Estimated by a model fitted to DFT

## Mo3Ge(100)/tetragonal ZrO2(100) interface
ML-predicted r²SCAN+rVV10 results
remark: this method failed a lab check: work of separation
work of separation: 1.8 J/m²

## Ti5Al2C3(0001)/ZnRh2O4(111) interface
ML-predicted r²SCAN+rVV10 results
remark: this method failed a lab check: work of separation
work of separation: 4 J/m²

## Dy(0001)/Pd3Sn(111) interface
ML-predicted r²SCAN+rVV10 results
work of separation: 3.2 J/m²

## Cu2ZnGeS4(110)/SnSb2Te4(0001) interface
ML-predicted r²SCAN+rVV10 results
work of separation: 0.3 J/m²

## LaNi2(111)/Bi(01-15) interface
ML-predicted r²SCAN+rVV10 results
work of separation: 1.7 J/m²

## InN(11-20)/Li2S(110) interface
ML-predicted r²SCAN+rVV10 results
work of separation: 0.8 J/m²

## LaRh(010)/AuSn4(010) interface
ML-predicted r²SCAN+rVV10 results
work of separation: 1.8 J/m²

## I-42d CuInS2(110) on Pm-3m KMgF3(110)
ML-predicted r²SCAN+rVV10 results
work of separation: 0.8 J/m²

## Ir4Si5(100)/V2O5(001) interface
ML-predicted r²SCAN+rVV10 results
remark: this method failed a lab check: work of separation
work of separation: 1.8 J/m²

## TaMoN(001)/TiTc(111) interface
ML-predicted r²SCAN+rVV10 results
work of separation: 3.1 J/m²

## P42/mnm TiO2(110) on R-3m RbTmO2(0001)
ML-predicted r²SCAN+rVV10 results
work of separation: 0.5 J/m²

## CrSb(0001)/SiC(110) (F-43m) interface
ML-predicted r²SCAN+rVV10 results
remark: this method failed a lab check: work of separation
work of separation: 2.5 J/m²

## Ag2GeS3(100)/GaSb(110) interface
ML-predicted r²SCAN+rVV10 results
work of separation: 0.3 J/m²

## V3Si(110)/FePd(101) interface
ML-predicted r²SCAN+rVV10 results
work of separation: 3.9 J/m²

## Fm-3m Cu(110) on P-421m BaSe3(001)
ML-predicted r²SCAN+rVV10 results
remark: this method failed a lab check: work of separation
work of separation: 1.8 J/m²

## Cu2WS4(001)/Y3TaO7(010) interface
ML-predicted r²SCAN+rVV10 results
work of separation: 0.5 J/m²